# Neural-network predictions for materials that may not exist (not simulated directly)

Crystal & Theory & Mass density ρ$_{m}$ [g/cm3] \\
\hline
melt-quenched amorphous 29Y$_{2}$O$_{3}$–55.1SiO$_{2}$–10.1Sc$_{2}$O$_{3}$–5.8Al$_{2}$O$_{3}$ (mol%) & an ML model of a learned potential & 3.82 \\
melt-quenched amorphous Si$_{0.78}$Al$_{0.16}$Ta$_{0.06}$O$_{1.037}$N$_{0.609}$ & an ML model of a learned potential & 3.07 \\
melt-quenched amorphous Si$_{0.71}$Sc$_{0.15}$Y$_{0.14}$O$_{0.966}$N$_{0.592}$ & an ML model of a learned potential & 3.22 \\
melt-quenched amorphous Ge$_{19}$As$_{8}$Se$_{73}$ & an ML model of a learned potential & 3.98 \\
melt-quenched amorphous Ge$_{17}$O$_{83}$ & an ML model of a learned potential & 3.22 \\
amorphous Ga18Si8S74 & an ML model of a learned potential & 2.33 \\
amorphous Sb51Ti49 oxynitride with 27% N & an ML model of a learned potential & 4.94 \\
amorphous Si46Sc27Y27 oxide & an ML model of a learned potential & 3.54 \\
melt-quenched amorphous Si$_{0.56}$La$_{0.32}$Al$_{0.12}$O$_{0.89}$N$_{0.593}$ & an ML model of a learned potential & 4.21 \\
melt-quenched amorphous 88SiO$_{2}$–12TiO$_{2}$ (mol%) & an ML model of a learned potential & 2.24 \\
melt-quenched amorphous Ga$_{24}$Se$_{8}$Te$_{57}$S$_{11}$ & an ML model of a learned potential & 5.09 \\
amorphous As25Ga5Sb70 & an ML model of a learned potential & 5.70 \\